Estimates, from a fitted model

ML-estimated formation enthalpy [eV/atom]:
AgLa3O5: -3.10
SrNdTlSe3: -1.75
SrC4N3: -0.14
Nb0.95S0.05Mn2: -0.18
TmLuN2: -2.04
HNb: -0.23
NdCoS3: -1.44
YOs3: -0.12
GdCa0.54Sr0.46O2.968: -3.37
In6N7O6: -0.69
Cs0.75K0.25BeAsO4: -2.24
Mg2Ti3Hg2O10: -2.60
K2Pb2PtBr8: -1.14
NdAgF4: -3.25
LaSi3: -0.51
LiReS4: -0.63
La7Bi3: -0.81
tetragonal TbBrO [P4/nmm]: -3.27
Si2Ag: 0.09
AlI: -0.49
ScP13: -0.26